These calculated values have been blurred a little, so none is exact

Task: estimate the approximate HSE06 result for Hf at a site normally held by Si and the V_N defect on neighbouring sites in β-Si3N4.
Answer: transition level below conduction band (-2/-3) 0.82 eV

Q: What does approximate HSE06 give for C on O's site next to Y on Zr's site in monoclinic ZrO2 in P21/c (remark: C_O–Y_Zr(+5) may not be converged)?
A: The distance of the +5/+3 level below the conduction band is 3.12 eV.